In place of calculations or measurements, all entries below give a machine-learned model's estimate of what the named method would yield. Some random noise has been added.

If surrogate r²SCAN is used for the Tl(0001)/Ti-terminated Ti2AlC(0001) (211 MAX structure) interface after the addition of Cl at 1.14 monolayer coverage (remark: not checked against measurements), the resulting relaxed interfacial work of separation is 0.2 J m-2.
For Pb(111) on YF3(111) (β-YF3 structure) with 4.2 atoms of N per square nanometre between them (remark: not checked against measurements), the surrogate r²SCAN relaxed work of separation (impurity left on the energetically preferred surface) is 0.7 J m-2.
This section concerns a layer of Ir(111) on a substrate of TaN(001) (rock salt structure) with 13.5 atoms of B per square nanometre sandwiched between them (remark: not checked against measurements), whose work of separation in surrogate r²SCAN is 3.1 J m-2.
For Cu(111) on B-terminated Mo2B(001) (CuAl2 structure) with 9.8e14 atoms/cm² of H between them (remark: this method has passed no lab check, and failed one on pairs that react), surrogate r²SCAN+rVV10 gives the relaxed separation work (lower of the values for leaving the impurity on the film or on the substrate) as 2.1 J m-2.
For TaN(001) (rock salt structure) coated with Mo(110), with a sheet density of 5.2e14 Zr atoms per cm² at the boundary (remark: this method has passed no lab check, and failed one on pairs that react), the interfacial work of separation (both surfaces relaxed, impurity retained by the one that binds it more strongly) at the surrogate r²SCAN+rVV10 level of theory is about 2.46 J m-2.
In the case of an overlayer of K(110) on TiN(110) (rock salt structure) with 3.5e14 S atoms per square centimetre at the buried interface (remark: this method has passed no lab check, and failed one on pairs that react), the relaxed separation work (lower of the values for leaving the impurity on the film or on the substrate) from surrogate r²SCAN+rVV10 is 1.4 J m-2.
Within the surrogate r²SCAN approximation, the relaxed work of separation for an overlayer of Ag(001) on W-terminated WC(0001) (tungsten carbide structure) with 3.4 atoms of S per square nanometre at the buried interface (remark: not checked against measurements) takes the value 1.0 J m-2.
Note that the surrogate r²SCAN relaxed work of separation for Cu(111) on Ti2N(111) (anti-rutile structure) with Cl impurities at 3.1e14 cm⁻² between them (remark: not checked against measurements) is about 0.3 J m-2.
The relaxed separation energy per unit area that surrogate r²SCAN+rVV10 assigns to Sn(100) on NbO(110) (niobium monoxide structure) with 0.62 ML of H trapped beneath the film (remark: this method has passed no lab check, and failed one on pairs that react) is about 1.36 J m-2.
